## Ca3YSc2Ge6 (C2/m)
ML-r2SCAN results
reflectance at 650 nm: 47.0 %

## CaYRh2 (Fm-3m)
ML-r2SCAN results
reflectance at 650 nm: 60.4 %